According to ML-HSE06, the (001) surface of BiSeH (P4/nmm) (from the bulk band edges) has an E_vac − E_VBM of 5.5 eV.

At the ML-r²SCAN+rVV10 level, LaK3As2S8 (110) (C2/c, no. 15) (from the bulk band edges) shows an E_vac − E_VBM of 5.8 eV.